Estimates for ideal, clean interfaces

surrogate r²SCAN+rVV10 run on tetragonal SrNb4O6(001) deposited on orthorhombic Ag2SO4(001) (remark: this method failed a lab check: work of separation) finished: work of separation per unit area = 1.4 J/m2
surrogate r²SCAN+rVV10 run on TiSi2(001) [Fddd] deposited on tetragonal Ba2Nb5O9(001) finished: work of separation per unit area = 1.8 J/m2
surrogate r²SCAN+rVV10 run on cubic FeRh(100) deposited on cubic GaN(100) (remark: this method failed a lab check: work of separation) finished: work of separation per unit area = 4.1 J/m2
surrogate r²SCAN+rVV10 run on α-MoB-type MoB(112) with a Li(110) overlayer (remark: this method has passed no lab check, and failed one on pairs that react) finished: interface separation energy = 2.4 J/m2
surrogate r²SCAN+rVV10 run on hexagonal Pt2B(0001) deposited on rhombohedral Ti2O3(0001) finished: work of separation per unit area = 2.8 J/m2
surrogate r²SCAN+rVV10 run on cubic LaH2(110) deposited on orthorhombic La2TiO5(100) (remark: this method failed a lab check: work of separation) finished: work of separation per unit area = 1.7 J/m2
surrogate r²SCAN+rVV10 run on orthorhombic Fe3Al2Si4(021) deposited on monoclinic Cu2SiSe3(010) (remark: this method failed a lab check: work of separation) finished: work of separation per unit area = 1.6 J/m2
surrogate r²SCAN+rVV10 run on Fm-3m Pb(110) on I4/mcm CoSn2(101) finished: work of separation per unit area = 1.2 J/m2
surrogate r²SCAN+rVV10 run on P-3m1 PtSe2(0001) on Pmmn TaNi3(001) finished: work of separation per unit area = 1.9 J/m2
surrogate r²SCAN+rVV10 run on cubic Xe(111) deposited on cubic CuI(110) finished: work of separation per unit area = 0.1 J/m2
surrogate r²SCAN+rVV10 run on Pnma Ir3Si4(100) on P4mm PbTiO3(100) (remark: this method failed a lab check: work of separation) finished: work of separation per unit area = 1.9 J/m2
surrogate r²SCAN+rVV10 run on monoclinic Gd3BiO3(100) deposited on tetragonal AlGaAs2(112) [zincblende (110)] finished: work of separation per unit area = 1.3 J/m2
surrogate r²SCAN+rVV10 run on P-6m2 LiPd(0001) on P63/mmc Dy(10-10) finished: work of separation per unit area = 3.1 J/m2
surrogate r²SCAN+rVV10 run on cubic Cr3Si(110) deposited on cubic ScNiSb(110) (remark: this method failed a lab check: work of separation) finished: work of separation per unit area = 3.4 J/m2
surrogate r²SCAN+rVV10 run on Fd-3m C(100) on P4/nmm BiOCl(001) finished: work of separation per unit area = 0.4 J/m2
surrogate r²SCAN+rVV10 run on Ca(111) on MoN(0001) (δ-MoN structure) (remark: this method has passed no lab check, and failed one on pairs that react) finished: interface separation energy = 3.5 J/m2